Surrogate-model predictions

estimated r²SCAN+rVV10 run on Fm-3m PbS(111) on P63/mmc WS2(0001) finished: work of separation = 0.25 J/m²
estimated r²SCAN+rVV10 run on PtSn₂(111) (Fm3̄m) on top of MgBe₂N₂(0001) (P3̄m1) (remark: this method failed a lab check: work of separation) finished: work of separation = 0.39 J/m²
estimated r²SCAN+rVV10 run on Li(110) (Im3̄m) on top of AlSb(110) (F4̄3m) (remark: this method failed a lab check: work of separation) finished: work of separation = 1.33 J/m²
estimated r²SCAN+rVV10 run on Pb(111) bonded to Ta₂O₅(100) (remark: this method failed a lab check: a work of adhesion's change between two substrates) finished: work of separation = 0.41 J/m²